At the ML-HSE06 level, the (010) facet of monoclinic Na2ZnTiO4 (Pc, no. 7) (from the bulk band edges) shows an ionization potential (IP) of 6.74 eV.
According to an ML model of a dielectric-dependent hybrid + SOC, the LaGaO3/CaGeO3 heterojunction grown on Ba0.5Sr0.5TiO3(001) (remark: this method failed a lab check) has a CBO (CaGeO3 relative to LaGaO3) of -2.15 eV.